Values estimated by a neural network for known or invented materials

crystal & space group & functional & mass per unit volume [g/cm3] \\
\hline
GaLa$_{4}$ & Fdd2 & ML-r²SCAN & 6.20 \\
CrPd$_{2}$Pt$_{5}$ & I4/mmm & ML-r²SCAN & 17.3 \\